Estimates for ideal, clean interfaces

{"compound": "Fd-3m ScNi2(110) on Pm-3m RbGeI3(110)", "method": "ML-r2SCAN+rVV10", "remark": "this method failed a lab check: work of separation", "work of separation [J/m²]": 1.8}